{"formula": "RhFeNa₂O₄", "sg": "P2/m", "case": "interstitial rhodium diffusion, ion charge: 3, path: the easiest", "xc": "ML-HSE06 on a learned potential's paths", "migration energy ΔE_m [eV]": 0.8}
{"formula": "P63mc AlN(10-10) on P63/mmc MoTe2(0001)", "xc": "ML-r²SCAN+rVV10", "remark": "this method failed a lab check", "work of separation W_sep [J/m²]": 0.5}
{"formula": "VAl2", "sg": "Fddd", "xc": "ML-r2SCAN", "remark": "without LO-TO splitting", "ω_max(Γ) [cm-1]": 398}
{"formula": "β-Al₁.₂₅In₀.₅Ga₀.₂₅O₃–β-Al₀.₇₅In₀.₅Ga₀.₇₅O₃ heterointerface, pseudomorphic on β-In₀.₂₅Ga₁.₇₅O₃(001)", "xc": "an ML model of a dielectric-dependent hybrid + spin-orbit coupling", "remark": "this method failed a lab check", "barrier height for holes going from β-Al₁.₂₅In₀.₅Ga₀.₂₅O₃ to β-Al₀.₇₅In₀.₅Ga₀.₇₅O₃ [eV]": -0.2}
{"formula": "MoTiP₂", "sg": "Fd3̄m", "xc": "ML-r2SCAN", "estimated E_g [eV]": 0.0}
{"formula": "1L BiOBr on a Zr(101̄0) electrode", "xc": "ML-r²SCAN+rVV10 with HSE06 band edges", "remark": "this method failed a lab check", "electron Schottky barrier [eV]": -0.7}
{"formula": "Eu2Ni3SiO8", "sg": "P4332", "xc": "ML-r2SCAN", "shear modulus μ [GPa]": 75}
{"formula": "CrGdTeO₆", "sg": "P3̄1c", "xc": "ML-r²SCAN+U", "shear modulus μ [GPa]": 74}
{"formula": "Pd₂Mn₃F₁₆", "sg": "Pmmm", "xc": "ML-r²SCAN+U+rVV10", "ΔH_f [eV/atom]": -2.1}
{"formula": "Mg4Sn3Cl3F13", "sg": "C2", "xc": "ML-HSE06", "estimated E_g [eV]": 4.3}
{"formula": "amorphous SiO₂–HfO₂ dielectric stack incorporating a layer of Zr–Gd–O with cation fractions of 75% Zr and 25% Gd", "xc": "ML-r2SCAN", "remark": "a learned potential made the glass; this method failed a lab check; the HfO2 is largely crystalline", "threshold voltage shift [V]": -0.17}
{"formula": "C6H4SBr2", "sg": "P2/c", "case": "(010) surface, from the bulk band edges", "xc": "ML-r²SCAN+rVV10", "ionization potential (IP) [eV]": 5.4}
{"formula": "I4₁/amd ScPO₄(110)/Pmn2₁ Cu₂MgSiSe₄(110) stack", "xc": "ML-r²SCAN+rVV10 with HSE06 band edges", "barrier height for holes going from ScPO₄ to Cu₂MgSiSe₄ [eV]": -4.1}
{"formula": "HfNi₃O₅", "sg": "Pc", "xc": "ML-HSE06", "estimated E_g [eV]": 4.2}
{"formula": "GaPaBa₂Sb₄", "sg": "I4̄", "xc": "ML-HSE06", "estimated E_g [eV]": 0.7}
{"formula": "K2Nb9C8N6", "sg": "P4/mbm", "xc": "ML-r2SCAN", "α_V/3 at room temperature [×10⁻⁶ K⁻¹]": 6}
{"formula": "monolayer ZrSe3 on graphite", "xc": "ML-r²SCAN+rVV10 with HSE06 band edges", "remark": "this method failed a lab check", "electron Schottky barrier [eV]": 0.4}
{"formula": "P4mm BaTiO₃(110) covered by P6₃/mmc Hf(0001)", "xc": "ML-r²SCAN+rVV10 with HSE06 band edges", "remark": "this method failed a lab check", "electron Schottky barrier [eV]": 0.0}
{"formula": "Bi₂Sr₉Te₆", "sg": "P1̄", "case": "(1 1 1̄) facet", "xc": "ML-r²SCAN+rVV10", "surface formation energy [J/m²]": 0.5}
{"formula": "Zn₄Cu₅Te₃O₁₈", "sg": "C2/c", "xc": "ML-r2SCAN", "average electron effective mass [m0]": 11}
{"formula": "6H-SiC(0001̄)/Au₃In interface", "xc": "ML-r2SCAN", "interface energy per unit area [J/m²]": 1.5}
{"formula": "Nb₃Ti₄Si", "sg": "Im3̄m", "xc": "ML-r2SCAN", "shear modulus μ [GPa]": 37}
{"formula": "YInO₃–KTaₓNb₁₋ₓO₃ (x = 0.5) heterointerface, pseudomorphic on NdScO₃(001)", "xc": "an ML model of a dielectric-dependent hybrid + spin-orbit coupling", "remark": "this method failed a lab check", "barrier height for holes going from YInO₃ to KTa₀.₅Nb₀.₅O₃ [eV]": 0.0}
{"formula": "Mn3Bi2O4I4", "sg": "Cmce", "xc": "ML-r²SCAN+U+rVV10", "average electron effective mass [m0]": 1.1}
{"formula": "Ti₈SrN₁₆", "sg": "P1", "xc": "ML-r²SCAN+U", "average electron effective mass [m0]": 2.1}
{"formula": "CuLi₂NaF₆", "sg": "R3", "xc": "ML-r2SCAN", "average electron effective mass [m0]": 30}
{"formula": "La₇BaSb₆", "sg": "P2₁", "xc": "ML-r²SCAN+rVV10", "ΔH_f [eV/atom]": -1.4}
{"formula": "WC on O-terminated diamond(001)", "xc": "ML-r2SCAN", "interface energy per unit area [J/m²]": -0.2}
{"formula": "ThLi₃AsC₃", "sg": "P2/m", "case": "(0 0 1) facet", "xc": "an ML model of the study of adsorption in HSE06 (starting from r²SCAN+rVV10's structures)", "E_ads(O) from HSE06 [eV]": 0.1}
{"formula": "BiMo deposited on a-SiO₂", "xc": "ML-r2SCAN", "remark": "a learned potential made the glass; this method failed a lab check", "metal gate effective work function [eV]": 4.0}
{"formula": "Zr4Ta2Ga3C3", "sg": "C2/c", "xc": "ML-r2SCAN", "B_0 [GPa]": 159}
{"formula": "C₁₃H₁₆N₂O₃Pd", "sg": "P1̄", "xc": "ML-r²SCAN+rVV10", "average electron effective mass [m0]": 7}